1. germanium-tellurium-sulfur glass (30 at.% Ge, 51 at.% Te and 19 at.% S): ML-r2SCAN+rVV10 (remark: a learned potential made the glass) Young's modulus 20.6 GPa
2. amorphous Zn90Ga10 oxide: ML-r2SCAN+rVV10 (remark: a learned potential made the glass) Young's modulus 88 GPa
3. aluminum-silicon glass (56 at.% Al and 44 at.% Si, ρ = 1.679 g/cm³): ML-r2SCAN+rVV10 (remark: a learned potential made the glass) Young's modulus 66 GPa
4. germanium-silicon glass (63 at.% Ge and 37 at.% Si): ML-r2SCAN+rVV10 (remark: a learned potential made the glass) Young's modulus 92 GPa
5. amorphous Hf75P17Ta4Ga4: ML-r2SCAN (remark: a learned potential made the glass; the modulus is about 15% above a fully relaxed glass's) Young's modulus 125 GPa
6. Al<sub>33.8</sub>La<sub>4.8</sub>Si<sub>1.2</sub>O<sub>60.2</sub> glass: ML-r2SCAN+rVV10 (remark: a learned potential made the glass) Young's modulus 133 GPa
7. non-crystalline iron-tantalum-nickel (78 at.% Fe, 19 at.% Ta and 3 at.% Ni): ML-r2SCAN (remark: a learned potential made the glass; the modulus is about 15% above a fully relaxed glass's) Young's modulus 150 GPa
8. non-crystalline iron-iridium-titanium-boron (40 at.% Fe, 22 at.% Ir, 14 at.% Ti and 24 at.% B): ML-r2SCAN (remark: a learned potential made the glass; the modulus is about 15% above a fully relaxed glass's) Young's modulus 167 GPa
9. non-crystalline tantalum-gallium (86 at.% Ta and 14 at.% Ga): ML-r2SCAN+rVV10 (remark: a learned potential made the glass) Young's modulus 145 GPa
10. amorphous Ti34Nb39Ta16Si11: ML-r2SCAN (remark: a learned potential made the glass; the modulus is about 15% above a fully relaxed glass's) Young's modulus 117 GPa
11. Ge<sub>20</sub>Ti<sub>13.3</sub>O<sub>66.7</sub> glass: ML-r2SCAN+rVV10 (remark: a learned potential made the glass) Young's modulus 63 GPa
12. Si<sub>24.8</sub>B<sub>12</sub>Al<sub>1.9</sub>O<sub>42.9</sub>N<sub>18.4</sub> glass: ML-r2SCAN+rVV10 (remark: a learned potential made the glass) Young's modulus 92 GPa
13. La<sub>27.8</sub>Mg<sub>8.9</sub>Ta<sub>3.6</sub>O<sub>59.7</sub> glass: ML-r2SCAN+rVV10 (remark: a learned potential made the glass) Young's modulus 87 GPa
14. B<sub>28</sub>Zr<sub>7.2</sub>Al<sub>4.7</sub>Si<sub>2.5</sub>O<sub>35.7</sub>N<sub>21.9</sub> glass: ML-r2SCAN+rVV10 (remark: a learned potential made the glass) Young's modulus 91 GPa
15. non-crystalline tungsten-molybdenum-silicon (58 at.% W, 17 at.% Mo and 25 at.% Si): ML-r2SCAN (remark: a learned potential made the glass; the modulus is about 15% above a fully relaxed glass's) Young's modulus 225 GPa
16. non-crystalline titanium-aluminum-zirconium (60 at.% Ti, 24 at.% Al and 16 at.% Zr): ML-r2SCAN (remark: a learned potential made the glass; the modulus is about 15% above a fully relaxed glass's) Young's modulus 103 GPa
17. Zr<sub>26.3</sub>Ta<sub>3.7</sub>Al<sub>3.3</sub>O<sub>66.7</sub> glass: ML-r2SCAN+rVV10 (remark: a learned potential made the glass) Young's modulus 136 GPa
18. amorphous Hf77Pd18Si5 oxide: ML-r2SCAN+rVV10 (remark: a learned potential made the glass) Young's modulus 132 GPa
19. SiC<sub>1.103</sub>N<sub>0.462</sub> glass (ρ = 2.613 g/cm³): ML-r2SCAN+rVV10 (remark: a learned potential made the glass) Young's modulus 229 GPa
20. aluminum-phosphorus-tellurium glass (8 at.% Al, 19 at.% P and 73 at.% Te): ML-r2SCAN+rVV10 (remark: a learned potential made the glass) Young's modulus 21.0 GPa
21. amorphous Si81Fe19 oxynitride with 49% N: ML-r2SCAN+rVV10 (remark: a learned potential made the glass) Young's modulus 150 GPa
22. amorphous N69H31 at 2.910 g/cm³: ML-r2SCAN+rVV10 (remark: a learned potential made the glass) Young's modulus 425 GPa
23. amorphous Mg64N24H6B6 at 2.479 g/cm³: ML-r2SCAN+rVV10 (remark: a learned potential made the glass) Young's modulus 94 GPa
24. amorphous Si66Sn19Ni15 oxide: ML-r2SCAN+rVV10 (remark: a learned potential made the glass) Young's modulus 70 GPa